These calculated values have been blurred a little, so none is exact

monoclinic HfO2, Nb_Hf substitutional defect next to a single S atom replacing O
functional: approximate HSE06
remark: Nb_Hf–S_O(+7) may not be converged; a level of Nb_Hf–S_O may be missing
distance of the +7/+5 level below the conduction band: 4.99 eV